Machine-learning estimates, not calculations

1. monoclinic HfO2, nearest-neighbor pair of an extra, interstitial Be atom and Zr on the Hf site: surrogate HSE06 binding energy with the Fermi level at the conduction band's bottom 0.17 eV
2. m-ZrO2, single Co interstitial and one Ca atom in place of a host Zr atom on neighbouring sites: surrogate HSE06 binding energy (positive if they attract) (Ca_Zr(-2) + Co_i(+3) → Ca_Zr–Co_i(+1)) 1.84 eV
3. corundum (Al2O3), Mg on the Al sublattice next to the Mg_Al substitutional defect: ML-predicted HSE06 binding energy with the Fermi level at mid-gap -0.51 eV
4. 4H-SiC, nearest-neighbour pair of a single Be atom replacing C and P at a site normally held by Si: ML-HSE06 binding energy for E_F pinned at mid-gap 1.96 eV